Neural-network predictions for possibly hypothetical materials

[ML-r²SCAN] KNaHoTaO5 (No. 129), T = 300 K: median free path (heat carriers) = 20.6 nm
[ML-r²SCAN] Mg7PtAu8 (Cmme): absorption of a small sphere in water (700 to 1350 nm) = 2.16 μm²/μm³
[ML-r²SCAN] Sc5ZrGa6 (No. 65): states at Fermi level = 0.467 per eV per atom
[ML-r²SCAN] Sc2AuZn3 (R-3m): predicted band gap with spin-orbit coupling = 0.00 eV